Estimated by a model fitted to DFT

Compound; Functional; Remark; Result
PbSe(110) grown on HfSiO₄(100); estimated r²SCAN+rVV10; -; work of separation per unit area 0.89 J/m2
P4/mmm CuAu(110) on Pm-3m KTaO3(100); estimated r²SCAN+rVV10; this method failed a lab check: work of separation; work of separation per unit area 0.53 J/m2
TiC(100) grown on ZrRh₃(100); estimated r²SCAN+rVV10; -; work of separation per unit area 3.53 J/m2
Cu(001)–YTaO₄(010) interface; estimated r²SCAN+rVV10; this method failed a lab check: a work of adhesion's change between two substrates; interface separation energy 0.87 J/m2
P63/mmc Re(10-11) on I4/mcm Ta5Ge3(110); estimated r²SCAN+rVV10; -; work of separation per unit area 5.59 J/m2
Pt(110) grown on InNbO₄(010); estimated r²SCAN+rVV10; this method failed a lab check: work of separation; work of separation per unit area 1.48 J/m2
Im-3m V(110) on P4/nmm LaCuOSe(102); estimated r²SCAN+rVV10; this method failed a lab check: work of separation; work of separation per unit area 2.31 J/m2
LaSeF(0001) grown on BeSe(111)A; estimated r²SCAN+rVV10; -; work of separation per unit area 1.03 J/m2